Machine-learning estimates, not calculations

Formula & Space group & Case & Functional & Remark & Result \\
\hline
monoclinic HfO2 & P21/c & 1NN complex of substitutional Mg on the Hf site with interstitial Na & ML-HSE06 & shallow levels aren't counted & ε(+1/-1) referenced to the valence band edge 0.99 eV \\
Al2O3 & C2/m & +3 state of Bi interstitial, θ-phase & ML-estimated r2SCAN & - & migration barrier 1.49 eV \\
monoclinic ZrO2 & - & substitutional In on the Zr site adjacent to the Nb_Zr substitutional defect & ML-predicted HSE06 & - & binding energy for E_F pinned at the host's own trapped hole's level -0.11 eV \\
A-type La2O3 & - & Ag on La's site next to In on La's site & surrogate HSE06 & - & binding energy (positive if they attract) (Ag_La(-2) + In_La(-2) → Ag_La–In_La(-4)) -0.11 eV \\